Note: every value here is a machine-learned estimate of the named method's result; none was calculated or measured. Some random noise has been added.

The predicted work of separation (relaxed, with the impurity staying on whichever surface gives the lower energy) for TaN(101̄1) (ε-TaN type) covered first with fluorine impurities at 3.6e14 cm⁻² and then with Y(0001) (remark: not checked against measurements), using estimated DFT-r2SCAN, is 2.54 J/m^2.
In estimated r2SCAN+rVV10, the relaxed separation energy per unit area associated with the Nb(110)/Si-ended X1 oxyorthosilicate-type La₂SiO₅(010) junction incorporating 1 ML of nitrogen (remark: this method failed a lab check: a work of adhesion's change between two substrates) is 1.7 J/m^2.
Applied to a vacancy with four C on neighbouring lattice sites in diamond cubic Si with iron at an interstitial site attached, estimated DFT-HSE06 gives the attachment energy (one extra neutral interstitial joining a neutral cluster, positive if bound) as 1.0 eV.
With exchange and correlation described by estimated DFT-r2SCAN, the segregation energy per dopant atom for an extra oxygen atom between lattice sites at the interface of Si(001) with an overlayer of IrSn (remark: an idealized interface) is -0.9 eV.
Applied to tantalum at an interstitial site sitting between the amorphous Ba₀.₈La₀.₂O₁.₁ film and the Si(001) surface (remark: an idealized interface; a learned potential made the glass), estimated DFT-r2SCAN gives the interfacial dopant segregation energy as -0.01 eV.
In the estimated DFT-HSE06 description of a complex of silicon-site niobium and palladium in an interstitial position (Nb_Si–Pd_i) in zinc-blende SiGe (ordered arrangement of the alloy atoms), the association energy (positive if bound) for neutral pair from neutral constituents is 0.9 eV.
In estimated DFT-r2SCAN, the relaxed interfacial work of separation associated with Rh(111) bonded to TiO₂(101) (rutile type) with 1.2e15 fluorine atoms per square centimetre in between (remark: not checked against measurements) is 0.8 J/m^2.
At the estimated DFT-r2SCAN level, the relaxed work of adhesion for the interface between Cu(111) and SiO₂(101) (α-cristobalite type) containing fluorine at 0.44 monolayer coverage (remark: not checked against measurements) is about 0.27 J/m^2.
The estimated DFT-HSE06 value of the binding energy of the complex for neutral defects (positive means attraction) for the arsenic–ruthenium complex (AsAl–RuAl) in rhombohedral LaAlO₃ (R3̄c, no. 167) is 1.0 eV.
Our estimated DFT-HSE06 estimate of the association energy (positive = bound) for neutral pair from neutral constituents for an Ag substitutional on Si complexed with an interstitial Cl atom in 3C-SiC is 2.2 eV.
Question: For an overlayer of Co(0001) on wurtzite-type AlN(101̄0) with chlorine at a dose of 4.1e14 cm^-2 at the buried interface (remark: not checked against measurements), what is the relaxed work of separation (cost per unit area of detaching the film, with the impurity on the more favourable face) in estimated DFT-r2SCAN? Answer: about 0.2 J/m^2.
If estimated DFT-HSE06 is used for Mg on a lattice site paired with Re on a lattice site (Mg_Si–Re_Si) in Si, the resulting E_b (neutral defects, positive means attraction) is about 1.54 eV.
For the relaxed work of separation (cost per unit area of detaching the film, with the impurity on the more favourable face) of TiO₂(110) (rutile type) covered first with 1.1e15 sulfur atoms per square centimetre and then with Sb(0001) (remark: this method failed a lab check: a work of adhesion's change between two substrates), estimated r2SCAN+rVV10 yields 0.44 J/m^2.
In the case of an interstitial zinc atom at the junction of NbN and Si(001) (remark: an idealized interface), the dopant segregation energy from estimated DFT-r2SCAN is -1.6 eV.
Within estimated DFT-HSE06, the binding energy (positive means attraction) for neutral defects for an As dopant on a Ge site next to a Be dopant on a Ge site (AsGe–BeGe) in zinc-blende SiGe (F4̄3m, no. 216, an ordered alloy) comes to 1.41 eV.
We consider Ga on Si's site next to Pt on Ge's site in zinc-blende SiGe (F-43m, an ordered alloy), for which the estimated DFT-HSE06 binding energy (positive if they attract) (between neutral defects) is about 0.1 eV.
We report the estimated DFT-HSE06 binding energy (positive if they attract) (between neutral defects) for the Sr–Cd complex (Sr_{Ge}–Cd_{Si}) in zinc-blende SiGe (F-43m, no. 216, chemically ordered alloy) as 1.6 eV.
With estimated r2SCAN+rVV10, the relaxed separation work for a layer of Pd(111) on a substrate of Pt-ended delafossite-type PtCoO₂(0001) with hydrogen impurities at 6.3e14 cm⁻² sandwiched between them (remark: this method has passed no lab check, and failed one on pairs that react) is 3.5 J/m^2.
